compound  space group  theory  me* [mₑ]
LiLaO2  P21/c  ML-r2SCAN  1.98
Ba2SnTeSe2  Cm  ML-r²SCAN+rVV10  0.41
Cs3BiSb2S6  P-3m1  ML-r2SCAN  0.35
Fr2Mg3Cr2SiF18  P-3m1  ML-r2SCAN  21.0
sodium calcium protactinium selenide Na2Ca3PaSe6  C2/m  ML-r2SCAN  4.0
Ag2LiGa5P2O14  P21/m  ML-r2SCAN  0.43
manganese tantalum tungsten oxide MnTaWO6  Pca21  ML-r²SCAN+U  3.0
Ni2Ge(BO3)2  R-3  ML-r²SCAN+U  13.3
C15H15Cl2N3O4  P-1  ML-r²SCAN+rVV10  8.7
copper tungsten oxide CuWO4  P-1  ML-r2SCAN  7.7
C8Li6Cl2O4  P21/c  ML-r²SCAN+rVV10  3.3
CuMgBeAlS4  I-4  ML-r²SCAN, without spin-orbit coupling, over all directions  0.45
AlV2CuAsO10  P-1  ML-r²SCAN+U  15.0
rubidium ytterbium molybdenum oxide RbYbMo2O8  Pbcn  ML-r2SCAN  43
Cu2CdSnTe3S  Cm  ML-r²SCAN+rVV10  0.145
Cs2NpI5Br  I4mm  ML-r²SCAN+rVV10  9.7